amorphous Si82Mg8Sr6Al4 oxide was studied in ML-r²SCAN (remark: a learned potential made the glass), where its static dielectric constant equals 4.93.
Within ML-r2SCAN+rVV10, Ac3O4 (space group I4/mmm) is found to have a formation energy of -3.36 eV per atom.
monoclinic PdInSr3 (space group P2_1/m) was studied in ML-r2SCAN+rVV10, where its formation energy equals -0.46 eV per atom.
Within ML-r2SCAN+rVV10, TiNBr in bilayer form (remark: this method failed a lab check) is found to have a work of separation of 0.245 J/m².